SrCaSbAs$_{3}$ [P2$_{1}$]; ML-r²SCAN; hole mass: 0.55 m_e
Fr$_{2}$MnSe$_{2}$ [Immm]; ML-r2SCAN+rVV10; hole mass: 3.8 m_e
YGaO3 [P63cm]; ML-r²SCAN; hole mass: 4.0 m_e
NaCaAsO$_{4}$ [Pnma]; ML-r²SCAN; hole mass: 5.2 m_e
Ag$_{2}$CdZn$_{3}$Al$_{2}$S$_{8}$ [P1]; ML-r²SCAN; hole mass: 1.67 m_e
LiAlC [P-1], carriers: holes; ML-HSE06 with spin-orbit coupling where it matters, averaged at 300 K, over all directions; mean hole mass in HSE06: 0.77 mₑ
K2Ba3Hf2W4O20 [P21/c]; ML-r²SCAN; hole mass: 7.6 m_e
Zn$_{3}$TiVN$_{5}$ [P2$_{1}$]; ML-r²SCAN; hole mass: 1.62 m_e
CaBaO3 [C2/c]; ML-r2SCAN+U; hole mass: 3.6 m_e
LaPaN$_{2}$Se [I4mm]; ML-r²SCAN; hole mass: 0.78 m_e
Sr$_{3}$Ho$_{2}$WO$_{9}$ [Immm]; ML-r²SCAN; hole mass: 2.15 m_e
Rb2HgCl2F2 [I4/mmm]; ML-r2SCAN+rVV10; hole mass: 2.51 m_e
Si$_{8}$H$_{6}$ClF$_{3}$N$_{2}$O$_{4}$ [P$\bar{1}$]; ML-r2SCAN+rVV10; hole mass: 4.1 m_e
Cs$_{4}$Hg$_{3}$Sn$_{2}$S$_{9}$ [P1]; ML-HSE06 with spin-orbit coupling where it matters, averaged at 300 K, over all directions; mean hole mass in HSE06: 2.97 mₑ
C$_{9}$H$_{16}$ScN$_{2}$O$_{7}$ [P$\bar{1}$]; ML-r2SCAN+rVV10; hole mass: 14.8 m_e
Cs$_{2}$SrZn$_{2}$S$_{4}$ [C2/m]; ML-r2SCAN+rVV10; hole mass: 1.40 m_e
Ti$_{2}$Br$_{3}$O$_{3}$ [Pm]; ML-r2SCAN+U+rVV10; hole mass: 0.90 m_e
Na$_{6}$V$_{3}$As$_{3}$P$_{4}$N$_{8}$ [I$\bar{4}$]; ML-r²SCAN; hole mass: 1.68 m_e
KRb2Li2SbPbCl12 [P-1, #2]; ML-r2SCAN+rVV10; hole mass: 6.5 m_e
K$_{2}$Zn$_{4}$V$_{4}$O$_{15}$ [C2/c]; ML-r²SCAN; hole mass: 7.4 m_e
Mg$_{2}$ZrBe$_{3}$Te$_{2}$Se$_{4}$ [P6$_{3}$/mmc]; ML-r²SCAN; hole mass: 0.51 m_e
Rb7RaY2B15O30 [R32]; ML-r²SCAN; hole mass: 4.9 m_e
VTiWO$_{6}$ [P4$_{2}$nm]; ML-r2SCAN+U; hole mass: 4.5 m_e
Tl3Cd3IrCl3F9 [P-1, #2]; ML-r2SCAN+rVV10; hole mass: 8.2 m_e
Sr4PtZr3O12 [P-1]; ML-r²SCAN; hole mass: 3.5 m_e
Ca$_{2}$MnTeSe$_{2}$ [Pnma]; ML-r2SCAN+rVV10; hole mass: 1.42 m_e
lithium thiogallate [P3m1]; ML-r2SCAN, averaged at 300 K, over all directions; mean hole mass: 1.37 mₑ
KTl$_{2}$PO$_{4}$ [P2$_{1}$]; ML-r2SCAN+rVV10; hole mass: 1.27 m_e
Be2InAsTe2 [Cc]; ML-r2SCAN+rVV10; hole mass: 0.40 m_e
Y$_{2}$TlInGa$_{4}$S$_{12}$ [Fmm2]; ML-r²SCAN; hole mass: 2.08 m_e
CoGaTiO$_{4}$ [P4$_{1}$22]; ML-r2SCAN+U; hole mass: 6.3 m_e
K$_{2}$NaLiS$_{2}$ [Ibam]; ML-r2SCAN+rVV10; hole mass: 2.42 m_e